Surrogate-model predictions

ML-estimated HSE06 predicts that interstitial Cr directly beside the N_O substitutional defect in HfZrO4 [Pc] (an ordered alloy) has a charge-neutral pair binding energy of 2.56 eV.
ML-HSE06 gives a complex of carbon on the hafnium site and selenium on the oxygen site in monoclinic HfO2 a binding energy for E_F pinned at mid-gap of 2.5 eV.
ML-predicted HSE06 predicts that the Ge-on-Zn substitution next to the Ge-on-Zn substitution in crystalline InGaZnO4, with Ga and Zn ordered in rows has a charge-conserving binding energy for Ge_Zn(+2) + Ge_Zn(+2) → Ge_Zn–Ge_Zn(+4) of -1.19 eV.
ML-HSE06 predicts that diffusing Ru interstitials with charge +1 in LiTaO3 (rhombohedral) has a diffusion barrier of 1.59 eV.
ML-estimated HSE06 predicts that the Li_In substitutional defect immediately neighbouring an interstitial Fe atom in c-In2O3 has a binding energy at E_F = mid-gap of 3.3 eV.
estimated HSE06 predicts that a complex of I replacing an O atom and substitutional Sc on the Si sublattice in α-quartz SiO2 (remark: shallow levels aren't counted) has a transition level above valence band (+1/0) of 2.11 eV.
ML-estimated HSE06 predicts that a F atom occupying an O site next to an extra, interstitial Mn atom in theta-Al2O3 (remark: shallow levels aren't counted) has a ε(+3/+2) measured down from the conduction band edge of 4.4 eV.
ML-estimated HSE06 gives C replacing an O atom paired with Li substituting for Zn in zincite (ZnO) (remark: shallow levels aren't counted) a ε(+1/0) − E_V of 1.58 eV.